Estimates, from a fitted model

For each compound: ML-estimated band gap [eV]; ML-estimated formation enthalpy [eV per atom]; ML-estimated thermal conductivity κ [W/mK]
Cu3Te6.6Nb2PS4.4 0.9 -0.44 1.34
Eu2Mn0.7Co0.3Ge2S6O 2.2 -1.43 1.28
CdLaPO 2.0 -1.99 3.43
Ga0.98Hg0.01Sb0.99Te0.02 0.67 -0.21 13.3
Y3Si2Se8Cl 2.2 -1.47 0.95
HoTe2BrO5 [P-1] 3.6 -1.92 1.17
Al2Mg2Se3S2 3.4 -1.40 3.26
La3Sc2In3O12 4.0 -3.13 3.48